# Neural-network predictions (not first-principles results)

We ran ML-r2SCAN on hexagonal ErGaO3 (21-30) and found that its surface energy is 1.14 J/m². When tetragonal AlCu2Ti3 (112) [P4/mmm, tetragonal] is calculated with ML-r2SCAN, the surface energy is 1.95 J/m². When tetragonal Ca6P32Pd3Zn16 (110) [P-4m2, tetragonal] is calculated with ML-r2SCAN, the surface energy is 0.77 J/m². We ran ML-r2SCAN on tetragonal CaO9Sr2Zr3 (111) [P4/mmm, tetragonal] and found that its surface energy is 1.24 J/m².